Estimates, from a fitted model

For each compound: ML-estimated Poisson's ratio σ; ML-estimated energy of formation [eV/atom]; ML-estimated thermal conductivity λ [W/(m K)]
TiTa4CN4 = 0.26, -1.23, 23
Mg3Sc2Si3O12 = 0.27, -3.41, 5.1
Ti6AlIrC4 = 0.22, -0.89, 11
Ti2Al0.3Ga0.7C = 0.19, -0.80, 32
Ge0.93Sn0.07 = 0.22, -0.01, 10
CaTi2O = 0.26, -1.56, 11
Ca4Fe2AsN3 = 0.25, -0.91, 3.7
ZrNbCN = 0.22, -1.34, 40
NbI2Cl4 = 0.25, -1.03, 0.9
Zr2.2Ni2Sn0.8 = 0.31, -0.62, 11
ScVCo2As2 = 0.26, -0.73, 5.7
Nb0.6Ta0.4C0.98 (Fm-3m) = 0.23, -0.75, 50
Mg0.5Sr0.5N0.93 = 0.23, -0.70, 3.6
SrTm2Fe2O7 = 0.29, -2.96, 3.9
Mg2.3Zn0.7Sb0.995Bi0.995Te0.01 = 0.33, -0.38, 1.5
Hf0.15Zr0.85N0.935 = 0.25, -1.93, 61
SmLi3ZnGe2 = 0.20, -0.55, 3.8
Ba0.42Ni4Sn8.89Sb3.11 = 0.28, -0.27, 23
AlRu2C = 0.29, -0.32, 37
SrMnS3 = 0.27, -1.39, 1.2
Sb2SO6 = 0.27, -1.50, 2.3
Cu2TeSi = 0.31, -0.09, 13
Ba0.42Ni4Bi5.73Ge6.27 = 0.30, -0.15, 12
MnGaCu2 = 0.33, -0.12, 47
CoGe2 = 0.29, -0.14, 33
CP = 0.17, 0.12, 100
Sr(HO)2 = 0.24, -2.01, 8
Ho0.3483Mg3Sb1.4925Bi0.1492Te0.01 = 0.29, -0.52, 1.3
GaP0.41Sb0.59 = 0.24, -0.33, 9
CCa3H8O15Te2 = 0.31, -1.73, 1.2
AlFePt2 = 0.33, -0.69, 24
Mn2AuB2 = 0.27, -0.22, 14